ML estimates for known or invented materials (not first-principles results)

| crystal | space group | system | functional | ΔEf [eV] |
|---|---|---|---|---|
| Ba₁₀Bi₄O₃ | No. 139 | neutral oxygen vacancy, O-rich regime | ML-DFT-r2SCAN | 6.06 |
| K₅Li₃CaZnNi₂P₄S₄ | No. 2 | neutral sulfur vacancy, S-rich regime | ML-DFT-r2SCAN | 4.76 |
| Ba₂CaTe₃ | No. 70 | neutral barium vacancy, Ba-rich regime | ML-r2SCAN+rVV10 | 6.54 |
| Ga₃Ni₁₅Pt₂ | No. 221 | neutral gallium vacancy, Ga-rich regime | ML-DFT-r2SCAN | 2.70 |
| AgMg₂BiTe₄ | No. 8 | neutral tellurium vacancy, Te-rich regime | ML-DFT-r2SCAN | 1.77 |
| Al₄As₃P | No. 215 | neutral arsenic vacancy, As-rich regime | ML-DFT-r2SCAN | 4.60 |
| Sb₃Te₂S₂ | No. 12 | neutral antimony vacancy, Sb-rich regime | ML-r2SCAN+rVV10 | -0.74 |
| SrAl4O7 | C2/c | neutral Sr vacancy, Sr-rich | ML-DFT-r2SCAN | 11.10 |
| Zr₂SnSb₃ | No. 115 | neutral zirconium vacancy, Zr-rich regime | ML-DFT-r2SCAN | 3.03 |
| CaInN | No. 129 | neutral nitrogen vacancy, N-rich regime | ML-r2SCAN+rVV10 | 0.65 |
| La₃YNb₄O₁₆ | No. 88 | neutral oxygen vacancy, O-rich regime | ML-DFT-HSE06 | 5.93 |
| NaSr₂ScO₄ | No. 12 | neutral oxygen vacancy, O-rich regime | ML-r2SCAN+U | 6.90 |